Approximate values from a learned model for materials that may not exist (not calculations):

At the ML-r2SCAN with HSE06's shift level, a-Mg$_{0.51}$Ca$_{0.49}$O (remark: a learned potential made the glass; this method failed a lab check) shows a n at 633 nm of 1.79.

At the ML-r2SCAN with HSE06's shift level, a-Si$_{0.43}$Sr$_{0.41}$B$_{0.16}$O$_{1.51}$ (remark: a learned potential made the glass; this method failed a lab check) shows a n at 633 nm of 1.62.

At the ML-r2SCAN with HSE06's shift level, amorphous Ag64H17W7N12 at 2.523 g/cm³ (remark: a learned potential made the glass; this method failed a lab check) shows a n at 633 nm of 2.7.

According to ML-r2SCAN with HSE06's shift, a-Si$_{0.46}$B$_{0.41}$Y$_{0.13}$O$_{1.73}$ (remark: a learned potential made the glass; this method failed a lab check) has a n at 633 nm of 1.55.

At the ML-r2SCAN with HSE06's shift level, a-Sn$_{0.83}$Bi$_{0.09}$In$_{0.08}$O$_{1.92}$ (remark: a learned potential made the glass; this method failed a lab check) shows a n at 633 nm of 2.12.

At the ML-r2SCAN with HSE06's shift level, amorphous Pb55B23Y18La4 oxide (remark: a learned potential made the glass; this method failed a lab check) shows a n at 633 nm of 2.18.

According to ML-r2SCAN with HSE06's shift, amorphous Si55Hf45 oxynitride with 32% N (remark: a learned potential made the glass; this method failed a lab check) has a n at 633 nm of 1.97.

At the ML-r2SCAN with HSE06's shift level, amorphous Si63Al32P5 oxide (remark: a learned potential made the glass; this method failed a lab check) shows a n at 633 nm of 1.50.